Estimated by a model fitted to DFT

## GaAs, complex of I at the As position and Te at the As position
ML-predicted HSE06 hybrid DFT results
binding energy (positive if they attract) (I_As(0) + Te_As(+1) → I_As–Te_As(+1)): -0.01 eV

## zircon-type HfSiO4, complex of Ga at the Hf position and Y at the Hf position
ML-HSE06 hybrid DFT results
binding energy (positive if they attract) (Ga_Hf(+1) + Y_Hf(-1) → Ga_Hf–Y_Hf(0)): 0.68 eV

## beta-Ga2O3 (C2/m), Li on Ga's site next to W on Ga's site
ML-HSE06 hybrid DFT results
binding energy (positive if they attract) (Li_Ga(-2) + W_Ga(+3) → Li_Ga–W_Ga(+1)): 2.78 eV

## cubic Y2O3 (Ia-3), In on Y's site next to interstitial Fe
estimated HSE06 hybrid DFT results
binding energy (positive if they attract) (between neutral defects): 0.31 eV

## rutile SnO2, In interstitial migration, charge state +1
estimated r2SCAN meta-GGA results
migration barrier: 0.74 eV

## GaN, complex of Hf at the Ga position and interstitial N
ML-HSE06 hybrid DFT results
remark: shallow levels aren't counted
transition level below conduction band (+2/+1): 2.27 eV

## C (Fd-3m), vacancy of C next to interstitial Na
estimated HSE06 hybrid DFT results
binding energy (positive if they attract) (v_C(0) + Na_i(+1) → v_C–Na_i(+1)): 2.85 eV

## hexagonal La2O3 (P-3m1), complex of Ge at the La position and Na at the La position
estimated HSE06 hybrid DFT results
binding energy (positive if they attract) (between neutral defects): 3.3 eV